Neural-network predictions for materials that may not exist.

[ML-r²SCAN+rVV10] ordered Bi2Te1.5Se1.5 [R3m]: Debye temperature = 165 K
[ML-DFT-r2SCAN] Y4HfCa5 [P4/mmm]: Debye temperature = 222 K
[ML-DFT-r2SCAN] Ca3Nb36Al3Si9Pd4 [P4]: Debye temperature = 389 K
[ML-DFT-r2SCAN] Zr4VGe6P [P-3m1]: Debye temperature = 439 K
[ML-DFT-r2SCAN] TiFe4SbRh2 [P4/mmm]: Debye temperature = 354 K
[ML-DFT-r2SCAN] Al4IrGa5 [P63/mmc]: Debye temperature = 299 K
[ML-DFT-r2SCAN] SrCa3Hf4Zn2Au6 [C2]: Debye temperature = 202 K
[ML-DFT-r2SCAN] AgErS2 [R-3m]: Debye temperature = 191 K
[ML-DFT-r2SCAN] La2Rh4ZnIn3 [P-4m2]: Debye temperature = 187 K
[ML-DFT-r2SCAN] Sc3Te4 [R3m]: Debye temperature = 208 K
[ML-DFT-r2SCAN] SmRuSi [P4/nmm]: Debye temperature = 319 K
[ML-DFT-r2SCAN] Zr7Sc2Ga3PdRh [I4mm]: Debye temperature = 292 K